## TlZnVO4 [I-4]
ML-DFT-r2SCAN results
electronic polarisability: 14.3 Å³ per formula unit

## Ni3(BO3)(OH)3 [P6_3/m]
ML-DFT-HSE06 results
electronic polarisability: 11.3 Å³ per formula unit

## Sr2BePoO6 [P2_1/m]
ML-DFT-HSE06 results
electronic polarisability: 15.7 Å³ per formula unit

## NaCoS2 [I4_1/a]
ML-DFT-HSE06 results
electronic polarisability: 12.0 Å³ per formula unit

## Ca2CdTeWO9 [P2_1/m]
ML-DFT-r2SCAN results
electronic polarisability: 21.0 Å³ per formula unit

## Dy7FeNi13Pt7O35 [C2]
ML-r2SCAN+U and HSE06 results
electronic polarisability: 63.3 Å³ per formula unit

## Ca2CrNbO6 [C2/m]
ML-r2SCAN+U and HSE06 results
electronic polarisability: 15.2 Å³ per formula unit

## Cs6Rb3Si3Cl14F7 [Amm2]
ML-DFT-HSE06 results
electronic polarisability: 57.0 Å³ per formula unit

## Li2Ga2Se3S [C2]
ML-DFT-HSE06 results
electronic polarisability: 24.2 Å³ per formula unit

## Rb4YInTe5 [R-3m]
ML-DFT-HSE06 results
electronic polarisability: 61.6 Å³ per formula unit

## Sr2Sc10Si3Pd2O27 [C2/c]
ML-DFT-HSE06 results
electronic polarisability: 55.7 Å³ per formula unit

## Cu2CdSiS4 [Pmn2_1]
ML-DFT-r2SCAN results
electronic polarisability: 24.1 Å³ per formula unit

## Cd4Te2SeO [I-42m]
ML-DFT-HSE06 results
electronic polarisability: 33.9 Å³ per formula unit

## Zn3P11 [Cm]
ML-DFT-r2SCAN results
electronic polarisability: 50.1 Å³ per formula unit

## InAg2O3F3 [R-3m]
ML-DFT-r2SCAN results
electronic polarisability: 16.7 Å³ per formula unit

## InPS3 [P2_1/m]
ML-DFT-HSE06 results
electronic polarisability: 19.2 Å³ per formula unit

## Sb2S5 [C2/c]
ML-r2SCAN and r2SCAN+rVV10 results
electronic polarisability: 32.6 Å³ per formula unit

## SrYAgS3 [P2_1/m]
ML-r2SCAN and r2SCAN+rVV10 results
electronic polarisability: 20.7 Å³ per formula unit

## phosphorus oxynitride [Cm]
ML-DFT-HSE06 results
electronic polarisability: 3.24 Å³ per formula unit

## Ba5(AsO4)3Cl [P63/m]
ML-DFT-HSE06 results
electronic polarisability: 36.4 Å³ per formula unit

## BaFe2SnS4 [P3_121]
ML-DFT-r2SCAN results
electronic polarisability: 32.3 Å³ per formula unit

## KRh3(SeO4)2(OH)6 [R-3m]
ML-DFT-HSE06 results
electronic polarisability: 32.0 Å³ per formula unit

## ZnFe2Te3Se [P1]
ML-DFT-HSE06 results
electronic polarisability: 33.3 Å³ per formula unit

## NdO(OH) [P21/m]
ML-DFT-r2SCAN results
electronic polarisability: 5.75 Å³ per formula unit

## BiRhS [P213]
ML-DFT-r2SCAN results
electronic polarisability: 12.7 Å³ per formula unit

## SrTb2ZnO5 [P-1]
ML-r2SCAN and HSE06 results
electronic polarisability: 14.0 Å³ per formula unit

## Ni(CH4N2F)2(FCN)2 [P-1]
ML-DFT-HSE06 results
electronic polarisability: 17.0 Å³ per formula unit

## Rb5TeO4(OH) [C2/m]
ML-DFT-r2SCAN results
electronic polarisability: 23.5 Å³ per formula unit

## MoSCl3 [C2/c]
ML-r2SCAN+U+rVV10 and HSE06 results
electronic polarisability: 15.1 Å³ per formula unit

## SrY6Ti5O16 [Pnma]
ML-DFT-HSE06 results
electronic polarisability: 47.0 Å³ per formula unit

## SrCaCrNbO6 [Pc]
ML-r2SCAN+U and HSE06 results
electronic polarisability: 15.9 Å³ per formula unit

## Cd2As3P3Se12 [P2_1/m]
ML-r2SCAN and r2SCAN+rVV10 results
electronic polarisability: 83 Å³ per formula unit